Formula, Space group, Theory, Widest phonon gap [cm-1]
LaY2Si6N11, P21/c, ML-r²SCAN, 28
LiTlS2, R-3m, ML-r²SCAN, 1